- Co3CrNb (P213): ML-DFT (r2SCAN) spin polarization of the density of states at the Fermi level -16 %
- Pd2RhSb6 (C2/m): ML-r²SCAN+rVV10 650 nm reflectance 58.6 %
- monoclinic calcium gallate: ML-DFT (r2SCAN) polaron effective mass m*p (electron) 0.59 m_e
- TaCa3Cu12 (P4/mmm): ML-DFT (r2SCAN) lowest energy among non-FM spin configurations, referenced to FM -1 meV per magnetic atom
- Ba2CaFeNb2F14 (C2/c): ML-r²SCAN+U ΔE to next VB (same spin) 0.000 eV
- ordered CdSr0.5Ca1.5Te3 (C2/m): ML-r²SCAN+SOC bandgap (r2SCAN, SOC included) 1.56 eV
- La5In2Ga (Pbam): ML-DFT (r2SCAN) VLT (10 nm film) 23.2 %
- Tb2Y3Br3F2 (Im-3m): ML-r²SCAN+rVV10 ε2 at 0.5 eV excluding the intraband (Drude) term 20.6